Machine-learning estimates, not calculations

| compound | functional | remark | work per unit area to separate the interface into two free surfaces [J m-2] |
|---|---|---|---|
| Pd4S (001) (P-42_1c)/Ba2ZnO3 (001) (C2/c) | ML-r²SCAN+rVV10 | this method failed a lab check: work of separation | 1.47 |